Predictions of a model fitted to DFT for possibly hypothetical materials (not simulated directly):

ML-r2SCAN meta-GGA gives Lu2Fe3Al (R-3m, no. 166) an enthalpy of formation of -0.2 eV/atom.
ML-r2SCAN+rVV10 predicts that K2ThBr6 (Pnnm) has a hole effective mass m_h* of 6 m_0.
ML-r2SCAN+rVV10 with HSE06 band edges gives Ca(001) bonded to Si3N4(10−10) (β-silicon nitride type) a φ_Bn of 3.0 eV.
an ML model of the study of a defect (r2SCAN, against HSE06's band edges) predicts that interstitial H in Zn3CdSe4 (Pmn21) (remark: further charges may be stable) has a defect formation energy for a midgap Fermi level, minimized over the allowed atomic chemical potentials of 1.9 eV.
ML-r2SCAN with HSE06's shift predicts that amorphous Ge37Se47Te16 (remark: a learned potential made the glass; this method failed a lab check) has an estimated Tauc optical gap of 1.0 eV.
ML-r2SCAN+rVV10 gives LiPdIn2 (Fm-3m, no. 225) an enthalpy of formation of -0.5 eV/atom.
ML-r2SCAN meta-GGA predicts that the neutral Se vacancy in Ta2Se3 (P21/m, no. 11) (Se-rich conditions) has a formation energy E_f of 3.3 eV.
ML-r2SCAN+D3 predicts that amorphous germanium-tellurium-sulfur (39 at.% Ge, 8 at.% Te and 53 at.% S) (remark: a learned potential made the glass) has an estimated band gap excluding tail states of 1.8 eV.
ML-r2SCAN+rVV10 with HSE06 band edges gives Tl(0001) bonded to Hf-terminated orthorhombic perovskite-type SrHfO3(101) a φ_Bn of 2.4 eV.
ML-r2SCAN meta-GGA gives amorphous Si50Fe50 oxynitride with 8% N (remark: a learned potential made the glass) a static relative permittivity ε_r of 8.
ML-r2SCAN+rVV10 predicts that the (31-2) surface of Ba3Pd4Al2 (C2/m, no. 12) has an E_surf of 0.8 J/m^2.
ML-r2SCAN meta-GGA gives the (001) surface of YRh2Si2 (I4/mmm) a WF of 2.7 eV.
ML-HSE06 hybrid DFT predicts that Cu10Si5Ge5B2Au2O36 (P-1) has an estimated electronic band gap of 3.5 eV.
ML-r2SCAN+rVV10 predicts that Re(0001) bonded to ZrO2-terminated cubic perovskite-type BaZrO3(001) (remark: this method failed a lab check) has a work of separation of 1.4 J/m^2.
ML-r2SCAN+U gives Sr3Sn2MoO9 (C2/m, no. 12) an enthalpy of formation of -2.6 eV/atom.
ML-DFT-LDA predicts that the (11-20) surface of Ho6PdBi2 (P-62m, no. 189) has an E_surf of 1.1 J/m^2.